Properties predicted by machine learning (not calculations).

Calculations on the (001) face of Cs2KYBr6 [P-1] with ML-r2SCAN yield a specific surface energy of 0.13 J m⁻². With ML-r2SCAN, we obtain for the (211) face of Nb3Zn2 [P4/mbm] a specific surface energy of 2.18 J m⁻². Calculations on the (101) surface of CaRh4Zn8 [I4/mmm] with ML-r2SCAN yield a specific surface energy of 1.40 J m⁻². With ML-r2SCAN, we obtain for the (01-1) face of Na2InGaTe3Se [P1] a specific surface energy of 0.28 J m⁻². Calculations on the (0001) surface of CaAgAu2Al2 [P-3m1] with ML-r2SCAN yield a specific surface energy of 0.99 J m⁻². With ML-r2SCAN, we obtain for the (101) face of SnInSiN3 [Cc] a specific surface energy of 1.07 J m⁻². Calculations on the (010) surface of Ho2FeN4 [Ibam] with ML-r2SCAN yield a specific surface energy of 1.14 J m⁻². With ML-r2SCAN, we obtain for the (111) face of Y2RhGe2 [P4/mbm] a specific surface energy of 1.38 J m⁻². With ML-r2SCAN, we obtain for the (110) face of Co5SiTe5 [F-43m] a specific surface energy of 0.44 J m⁻². Calculations on the (121) face of Ba6Ti6PtO20 [C2/m] with ML-r2SCAN+rVV10 yield a specific surface energy of 1.27 J m⁻². With ML-r2SCAN+rVV10, we obtain for the (0001) surface of Li2Zr2Ag4TeBr18 [R-3] a specific surface energy of 0.15 J m⁻². Calculations on the (010) surface of La3Pd3Ge [Imm2] with ML-r2SCAN yield a specific surface energy of 0.89 J m⁻².